Estimates, from a fitted model

Columns: ML-estimated average atomic volume [Å³]; ML-estimated incompressibility [GPa]; ML-estimated total thermal conductivity [W/(m K)]
Y2FeB10 is 9.48, 196, 13.0
Dy2Mn3Pd9P7 is 15.24, 138, 6.7
Sr16H8N2 is 29.5, 22.7, 10.5
RbCd4BiP2O11 is 13.94, 87, 1.26
Cs6InSb3 is 44.7, 15.7, 0.454
K2CaP4O12 is 14.84, 36.7, 1.45
PrLi3ReSO7 is 11.66, 76, 2.00
Ho2Co3Ge5 (P4/mnc) is 16.11, 128, 7.4